Estimated by a model fitted to DFT

4H-SiC, complex of substitutional cadmium on the silicon sublattice and gallium substituting for carbon; ML-HSE06; binding energy with the Fermi level at the conduction band's bottom -1.35 eV
c-Si, complex of gallium in place of one silicon atom and scandium on the silicon site; ML-estimated HSE06; complex binding energy, Ga_Si(-1) + Sc_Si(+1) → Ga_Si–Sc_Si(0) 1.18 eV